Surrogate-model predictions

When the nearest-neighbour pair of Ca on the Ga sublattice and one Mn atom in an interstitial position in monoclinic Ga2O3 is calculated with ML-HSE06 (remark: shallow levels aren't counted), the ε(+2/+1) measured down from the conduction band edge is 2.33 eV.

When Ti at a Ga site beside substitutional Mn on the Ga sublattice in wurtzite GaN is calculated with ML-estimated HSE06 (remark: shallow levels aren't counted), the ε(+2/+1) measured down from the conduction band edge is 2.82 eV.

We ran ML-predicted HSE06 on the Mg_La-Mn_La complex in rhombohedral LaAlO3 (remark: shallow levels aren't counted) and found that its -2/-3 level below the conduction band minimum is 0.43 eV.

We ran estimated HSE06 on B on Zr's site next to O on Zr's site in Hf0.5Zr0.5O2 in hafnia's polar orthorhombic form, with Hf and Zr in alternate (001) planes (remark: shallow levels aren't counted) and found that its -2/-3 transition level relative to the CBM (downward) is 2.21 eV.

When P at a site normally held by O and the Na_Ge substitutional defect on neighbouring sites in α-quartz GeO2 (P3121) is calculated with surrogate HSE06 (remark: shallow levels aren't counted), the distance of the +2/0 level below the conduction band is 2.82 eV.

We ran estimated HSE06 on a Mo atom occupying a Zn site beside an Ag_Zn substitution in zincite (ZnO) (remark: shallow levels aren't counted) and found that its charge transition level (+1/0) below the conduction band minimum is 0.23 eV.

When one B atom in place of a host Hf atom next to Ta occupying one Hf site in monoclinic HfO2 is calculated with ML-predicted HSE06 (remark: shallow levels aren't counted), the energy of the 0/-1 transition below the conduction band bottom is 0.91 eV.

When Si on Al's site next to Si on O's site in α-Al2O3 is calculated with ML-HSE06 (remark: shallow levels aren't counted), the transition level below conduction band (-1/-3) is 0.76 eV.

When Ga on Y's site next to N on O's site in bixbyite Y2O3 is calculated with ML-HSE06 (remark: shallow levels aren't counted), the transition level below conduction band (+2/0) is 3.49 eV.

When Sr replacing a Ga atom paired with a Zn atom occupying a Ga site in zinc-blende GaP is calculated with ML-HSE06 (remark: shallow levels aren't counted), the transition level below conduction band (0/-1) is 1.89 eV.

We ran estimated HSE06 on Y occupying one Zr site and a single P atom replacing O on neighbouring sites in monoclinic ZrO2 (remark: shallow levels aren't counted) and found that its depth of the 0/-2 level below the CBM is 2.41 eV.